glassy GeSbTe (atomic ratio Ge:Sb:Te = 19:29:52)
functional: ML-r2SCAN+rVV10
remark: a learned potential made the glass
modulus of elasticity: 24 GPa

amorphous Al41Mg33Re26 oxide
functional: ML-r2SCAN+rVV10
remark: a learned potential made the glass
modulus of elasticity: 91 GPa

glassy Si23Pb9.7Na5.3Li2.4O59.6
functional: ML-r2SCAN+rVV10
remark: a learned potential made the glass
modulus of elasticity: 47 GPa

glassy InGeTe (atomic ratio In:Ge:Te = 5:31:64)
functional: ML-r2SCAN+rVV10
remark: a learned potential made the glass
modulus of elasticity: 24 GPa